formula; symmetry; functional; C11 [GPa]
Rb4Ni3Pd3Au2O12; C2/m; ML-r²SCAN+U; 142
CoHf2O2(PO4)2; P21/c; ML-r²SCAN+U; 196
Y3TaInSiO11; C2/c; ML-r²SCAN+U; 248
CaRhSi3; I4mm; ML-DFT (r2SCAN); 156
Tb3MgCd2; Cmmm; ML-DFT (r2SCAN); 96
Y11Al2Zn11Ag6; P6mm; ML-DFT (r2SCAN); 119
Ta7InSe2; I-4m2; ML-DFT (r2SCAN); 243
MnPd3Te8; C2/m; ML-r²SCAN+rVV10; 78
Sc5Si2Sb2; Cmce; ML-r²SCAN+rVV10; 157
NdSbO2Te; Cmcm; ML-DFT (r2SCAN); 132
Y4CrW2SO16; P1; ML-r²SCAN+U; 215
Ir5Pt; P4/mmm; ML-DFT (r2SCAN); 616
Sc3MgPt2; Pmc21; ML-DFT (r2SCAN); 131
Sc3PtSi3; C2/m; ML-DFT (r2SCAN); 218
Mg4Nb2Si3Sn3Ru3Pt6; P-3m1; ML-DFT (r2SCAN); 282
La12Zn6In; P-3m1; ML-DFT (r2SCAN); 63